# Learned estimates of DFT results (not first-principles results)

crystal; symmetry; functional; vibrational Helmholtz free energy at 1000 K [meV atom⁻¹]
trigonal PtGaSb; P-3m1, trigonal; ML-r²SCAN+rVV10; -479
tetragonal Bi4Pt4Ti2Hf; I-42m, tetragonal; ML-DFT-r2SCAN; -460
monoclinic PuBa2K3O6; P21/m, monoclinic; ML-r²SCAN+U; -349
monoclinic ZrRhCa2O6; P21/c, monoclinic; ML-DFT-r2SCAN; -224